Learned estimates of DFT results (not calculations)

According to an ML model of a dielectric-dependent hybrid + spin-orbit coupling, La0.5Y0.5Sc0.75Lu0.25O3/Sr0.5Pb0.5TiO3 on NdScO3(001) (remark: this method failed a lab check) has a valence band offset (first layer relative to the second layer) of -0.79 eV. At the ML model of a dielectric-dependent hybrid + spin-orbit coupling level, LaScO3/BaSnO3, strained to PrScO3 (001) (remark: this method failed a lab check) shows a valence band offset (first layer relative to the second layer) of 0.60 eV.